A fitted model's guesses for real and hypothetical materials (not first-principles results):

KNb0.75Sb0.25O3/KNbO3 on LaAl0.5Ga0.5O3(001); an ML model of a dielectric-dependent hybrid + SOC (remark: this method failed a lab check); valence band step from the second layer to the first layer: -0.23 eV
I41/amd CaCrO4(101) on Cmcm DyCl3(001); ML-r2SCAN+rVV10 with HSE06 band edges (remark: 4f levels left out); valence band step from the substrate to the film: 1.07 eV
Sr₆Zn₂Co₇Cu₇Rh₈ (I4/m); ML-r2SCAN; intraband plasma frequency: 2.31 eV
Rb₄EuAs₂Te₆ (C2); ML-r2SCAN+rVV10; conduction-band effective mass: 0.73 m₀
Rb₂Sn₃P₃ (C2/m), point defect S_P, in the growth regime where the defect forms most readily; ML-r2SCAN with HSE06 band edges (remark: further charges may be stable); midgap formation energy: 1.14 eV
bilayer Cr3S4; ML-r2SCAN+rVV10 (remark: this method failed a lab check); interlayer separation energy: 0.366 J m⁻²
Ni₆Al₂N (Fm3̄m); ML-r2SCAN; E_f: -0.41 eV atom⁻¹
Sr₁₂Pd₅In (Immm), neutral point defect V_Sr, Sr-rich growth conditions; ML-r2SCAN; formation energy: 1.09 eV
Ga (Fm-3m), dilute Ag solute; ML-r2SCAN; enthalpy of dissolution of the solute from its elemental form: 0.28 eV
AuIn₅Se₈ (P4̄2m); ML-r2SCAN+rVV10; shear modulus of elasticity: 14.7 GPa
CaYAgHgO₄ (P2₁/m); ML-r2SCAN; effective hole mass: 2.13 m₀
BL CePS₃; ML-r2SCAN+rVV10 (remark: this method failed a lab check); interlayer separation energy: 0.282 J m⁻²
As₅₇Sb₂₀Te₂₃ glass; ML-r2SCAN+rVV10 (remark: a learned potential made the glass); formation energy E_f: 0.11 eV atom⁻¹
orthorhombic BaI₂ (100)/monoclinic ZrS₃ (001) heterointerface; ML-r2SCAN+rVV10 with HSE06 band edges; valence band step from the substrate to the film: -0.07 eV
a-BaO on 1L WS₂; ML-r2SCAN with hybrid band edges (remark: a learned potential made the glass; this method failed a lab check); electron barrier height: 2.38 eV
Sc₄TaSb₃O₁₆ (Pmm2); ML-PBEsol (remark: without LO-TO splitting); highest phonon wavenumber at q = 0 (without LO–TO splitting): 791 cm-1